Approximate values: calculated results with some random noise added.

Entry for Sn_Ge at the a-Ti0.50(Si,Ge)0.50/Si0.5Ge0.5 contact (plane 5, site 8, 1 Ge + 3 Si neighbours, wide sample 2): approximate HSE06+SOC impurity segregation energy from the bulk = about -0.08 eV.
The impurity segregation energy from the bulk obtained with approximate HSE06+SOC for sample 1 of the Si/amorphous Ti0.33Si0.67 junction with Si replaced by C at site 12 of the film (neighbour shell of 4 Ti and 4 Si) is about -0.15 eV.
Within the approximate r2SCAN (Ansatz, on VASP's structure) approximation, the impurity segregation energy from the bulk for Se_Si at the a-Co0.50Si0.50/Si contact (plane 2, site 1, 4 Si neighbours, sample 2) takes the value -1.17 eV.
Next is B_Si in the film at the a-Ti0.50Si0.50/Si interface (wide sample 6, site 2, coordination: 3 Ti, 3 Si), where approximate HSE06+SOC puts the impurity segregation energy from the bulk at -0.93 eV.
